Estimated by a model fitted to DFT

When O on C's site next to Sc on Si's site in 4H-SiC [P63mc] is calculated with ML-estimated HSE, the binding energy (positive if they attract) (O_C(+2) + Sc_Si(-1) → O_C–Sc_Si(+1)) is 2.41 eV.

We ran ML-HSE on interstitial H next to interstitial Na in monoclinic HfO2 [P21/c] and found that its binding energy (positive if they attract) (between neutral defects) is 3.38 eV.